Output of a DFT surrogate for known or invented materials (not simulated directly):

ML-r2SCAN with HSE06 band edges gives a Te_Cd center in Be3CdTe4 (P-43m, no. 215) (defect formation energy minimized over growth conditions) (remark: further charges may be stable) an energy of defect formation with the Fermi level at the gap centre of 2.06 eV.
ML-r2SCAN gives melt-quenched amorphous lanthanum boron oxynitride (La0.55B0.45O0.766N0.49) (remark: a learned potential made the glass) an ε(0) of 19.4.
ML-r2SCAN gives crystalline TiAlN2 on an amorphous HfSiO4 substrate, with 7 O/nm² at the interface (remark: a learned potential made the glass; this method failed a lab check) an effective metal work function of 5.98 eV.
ML-r2SCAN+rVV10 gives monolayer ZrSe2 on Ta2Se an unrelaxed interfacial cleavage energy of 0.41 J/m^2.